{"formula": "K3CoH6", "sg": "Pnma, orthorhombic", "xc": "ML-r2SCAN meta-GGA", "distance to the next valence band of its spin [eV]": 0.000}
{"formula": "Gd2Zr2O5Se2", "sg": "I4/mmm, tetragonal", "xc": "ML-r2SCAN meta-GGA", "distance to the next valence band of its spin [eV]": 0.003}
{"formula": "U2SiSe4", "sg": "Pnma, orthorhombic", "xc": "ML-r2SCAN meta-GGA", "distance to the next valence band of its spin [eV]": 0.004}
{"formula": "Sr2CuRuO5", "sg": "Cmc2_1, orthorhombic", "xc": "ML-r2SCAN meta-GGA", "distance to the next valence band of its spin [eV]": 0.005}
{"formula": "Rb2KUBr6", "sg": "C2/m", "xc": "ML-r2SCAN+U", "distance to the next valence band of its spin [eV]": 0.001}
{"formula": "Hg8TeRu7F48", "sg": "C2/m, monoclinic", "xc": "ML-r2SCAN+rVV10", "distance to the next valence band of its spin [eV]": 0.037}
{"formula": "Ba2ZnRuO5", "sg": "P-1, triclinic", "xc": "ML-r2SCAN meta-GGA", "distance to the next valence band of its spin [eV]": 0.047}
{"formula": "CoMnTi2O6", "sg": "R3, rhombohedral", "xc": "ML-r2SCAN+U", "distance to the next valence band of its spin [eV]": 0.016}
{"formula": "Cr5MoN4O19", "sg": "P-1", "xc": "ML-r2SCAN+U", "distance to the next valence band of its spin [eV]": 0.033}
{"formula": "K2CaNp2O7", "sg": "I4/mmm", "xc": "ML-r2SCAN meta-GGA", "distance to the next valence band of its spin [eV]": 0.070}
{"formula": "Ca9Sm2TlV3CoO17", "sg": "Immm, orthorhombic", "xc": "ML-r2SCAN+U", "distance to the next valence band of its spin [eV]": 0.015}
{"formula": "TlCo(HCO2)3", "sg": "C2/c, monoclinic", "xc": "ML-r2SCAN+U", "distance to the next valence band of its spin [eV]": 0.005}